A fitted model's guesses for known or invented materials

| Compound | Theory | Remark | n-type Schottky barrier [eV] |
|---|---|---|---|
| cubic Nb3Sn(110) deposited on rhombohedral Bi2Se3(0001) | ML-r²SCAN+rVV10 with HSE06 band edges | this method failed a lab check | -0.44 |
| Immm Nb3B4(001) on P42/mnm MnF2(100) | ML-r²SCAN+rVV10 with HSE06 band edges | this method failed a lab check | 2.21 |